Eu₂GaMo (space group R3m) was studied in ML-DFT (r2SCAN), where its reflectance (650 nm) equals 51.3 %.

Within ML-DFT (r2SCAN), Al₈Si (space group I4/mmm) is found to have a states at Fermi level of 0.374 per eV per atom.

CsCaGaN₂ (space group P2₁/c) was studied in ML-DFT (r2SCAN), where its distance to the next valence band equals 0.002 eV.

SrPt₂Au₃ (space group P6/mmm) was studied in ML-DFT (r2SCAN), where its permittivity at 633 nm (ε1) equals -4.4.